{"compound": "Ba4Au9Al13", "space_group": "P-6m2", "method": "ML-DFT-r2SCAN", "percentage of solar radiation absorbed by an opaque slab [%]": 35.2}
{"compound": "Sc3Zn2Ga15Rh", "space_group": "P-4b2", "method": "ML-DFT-r2SCAN", "percentage of solar radiation absorbed by an opaque slab [%]": 29.2}